According to ML-r²SCAN, MgScW2O8 [P-1] has a specific heat capacity at constant volume cV (T = 298 K) of 0.388 J/(g K).
At the ML-r²SCAN level, Si2Ni4Sb3Te3 [Pmn21, No. 31] shows a magnetic moment per atom of 0.000 μ_B/atom.
According to ML-r²SCAN, Fe9Co8CuAl18 [C2/m, No. 12] has a magnetic moment per atom of 0.001 μ_B/atom.
According to ML-r²SCAN+U, Ag6CuF12 [P-1, No. 2] has a second-order elastic constant C11 of 80 GPa.